Predictions of a model fitted to DFT for real and hypothetical materials (not calculations).

[ML-hybrid DFT (HSE06)] NaCu3Zr2O6 (C2/m), O vacancy (remark: further charges may be stable): (-/0) defect level above the top of the valence band = 2.77 eV
[ML-r2SCAN+rVV10] Zn3Ga2Se6 (zinc gallium selenide) (R3), (11-20) face: surface energy = 0.59 J/m^2